# Approximate values from a learned model for real and hypothetical materials (not calculations)

* Al6Fe4O13 [Cm]: ML-r²SCAN+U (remark: without LO-TO splitting) ω_max(Γ) 805 cm^-1
* WTaNaO6 [R3]: ML-r2SCAN static dielectric constant κ 38.9
* Sn4La10N3 [P-1]: ML-r2SCAN (remark: without LO-TO splitting) ω_max(Γ) 400 cm^-1
* Fe(110)/1L-SnS: ML-r²SCAN+rVV10 with HSE06 band edges (remark: this method failed a lab check) n-type Schottky barrier height 0.95 eV